formula & space group & functional & low-frequency dielectric constant \\
\hline
Ba3Mo2O9 & P63/mmc & ML-r2SCAN+U and HSE06 & 20.7 \\
tetragonal Y$_{3}$InTe$_{6}$ & I4$_{1}$/amd, tetragonal & ML-r2SCANh & 13.7 \\
monoclinic CaSn$_{3}$S$_{4}$ & Cm, monoclinic & ML-r2SCANh & 39.6 \\
manganese metasilicate clinopyroxene & - & ML-r2SCAN+U, with HSE06's ε∞ & 8.4 \\